Every entry in this file is a machine-learned estimate of what the listed functional would return, not a calculated or measured result. Some random noise has been added.

The work of separation (relaxed separated slabs minus the joined interface, per unit area, with the impurity on its preferred side) for a film of W(110) on TiSi-terminated Ti$_5$Si$_3$(10$\bar{1}$1) with 4.1 atoms of Zr per square nanometre at the interface (remark: this method has passed no lab check, and failed one on pairs that react), according to estimated r2SCAN+rVV10, is 3.90 J/m².
The estimated HSE06 result for the binding energy of the complex (positive = bound) for neutral pair from neutral constituents of the N–vacancy complex (N_i–V_Ga) in CuAu-type InGaAs2 (compositionally ordered alloy) is 1.8 eV.
For the work of adhesion (energy per area to part the interface into relaxed surfaces, leaving the impurity where the energy is lower) of Ti-terminated Ti$_2$AlN(0001) covered first with 6.5e14 Mg atoms per square centimetre and then with Bi(0001) (remark: this method has passed no lab check, and failed one on pairs that react), estimated r2SCAN+rVV10 yields 1.84 J/m².
Here the total binding energy (energy released on assembling the neutral cluster from isolated neutral defects) for the vacancy-dopant cluster BeAlV in Si is given by estimated HSE06 as 3.02 eV.
For the relaxed film-substrate work of separation for In(101) bonded to Nb-terminated NbB$_2$(0001) with 5.3e14 atoms/cm² of H in between (remark: this method has passed no lab check, and failed one on pairs that react), the estimated r2SCAN+rVV10 value is 2.3 J/m².
In the case of the Pt-Cr pair (Pt$_\text{Zr}$–Cr$_\text{Zr}$) in monoclinic zirconia (P2$_{1}$/c, No. 14), the complex binding energy (positive if bound) for neutral defects from estimated HSE06 is 0.6 eV.
Q: What is the estimated HSE06 complex binding energy (neutral defects, positive if bound) for a Br atom occupying an O lattice site neighboring a Na interstitial in C-type scandium(III) oxide? A: -0.2 eV.
Estimated HSE06 binding energy (neutral pair from neutral constituents, energy released on pairing) for a complex of H on the O site and vanadium on the Zr site in baddeleyite (zirconium dioxide): about 2.2 eV.
